Task: estimate the ML-HSE06+SOC result for Al0.625Ga0.375P0.375Sb0.625/CdS on CdS(001) (remark: this method failed a lab check).
Answer: VBO (first layer relative to the second layer) 1.63 eV

Q: What does ML-r²SCAN+rVV10 with HSE06 band edges give for a Si<sub>2</sub>N<sub>2</sub>O (110)/HgCdTe<sub>2</sub> (001) [zincblende (100)] junction?
A: The VBO (film relative to the substrate) is -1.67 eV.